Estimates, from a fitted model

Columns: ML-estimated optical dielectric constant; ML-estimated band gap [electronvolts]
NiCo$_{0.4}$Zn$_{0.6}$O$_2$: 4.76 3.0
Bi1 O12 Zn7: 4.68 2.4
Bi2 Co1 O6 P1: 4.35 2.6
Ta2NiGeF16: 2.17 5.3
Sc$_2$NiS$_{3.8}$O$_{0.2}$: 7.5 1.2
Ca1 Ga5 Li1 N6: 5.1 3.0
Sc0.6336Y0.0064Lu0.13Fe0.23N: 9.8 1.0
H2 Hg1 [Fm$\bar{3}$m]: 5.1 3.6